Surrogate-model predictions

compound	space group	system	functional	result
wurtzite GaN	-	complex of phosphorus substituting for nitrogen and titanium replacing a gallium atom	surrogate HSE06	binding energy when E_F lies at the conduction band's bottom 0.19 eV
θ-Al2O3	-	Cr at an interstitial site and substitutional Te on the O site side by side	ML-predicted HSE06	defect-pair binding energy for Te_O(0) + Cr_i(+2) → Te_O–Cr_i(+2) 0.63 eV
zinc-blende GaAs	-	K_i interstitial beside substitutional phosphorus on the gallium sublattice	ML-estimated HSE06	complex binding energy, P_Ga(0) + K_i(+1) → P_Ga–K_i(+1) 0.43 eV
monoclinic HfO2	P21/c	complex of a P atom occupying a Hf site and a Se_O substitution	surrogate HSE06	fixed-charge binding energy for P_Hf(+1) + Se_O(0) → P_Hf–Se_O(+1) 1.67 eV
α-quartz SiO2	P3221	extra Cr atom between lattice sites in the first coordination shell of an interstitial O atom	estimated HSE06	complex binding energy with E_F at mid-gap 3.25 eV
wurtzite AlN	-	Li on Al's site next to a vacancy of Al	surrogate HSE06	energy released by the reaction Li_Al(0) + v_Al(0) → Li_Al–v_Al(0) 1.26 eV
β-Ga2O3	C2/m	Se occupying one O site next to Zr on the Ga sublattice	ML-estimated HSE06	complex binding energy, Se_O(0) + Zr_Ga(+1) → Se_O–Zr_Ga(+1) -0.38 eV
4H-SiC	P63mc	nearest-neighbour configuration of one Cr atom in an interstitial position and an interstitial F atom	surrogate HSE06	binding energy for E_F pinned at mid-gap 1.06 eV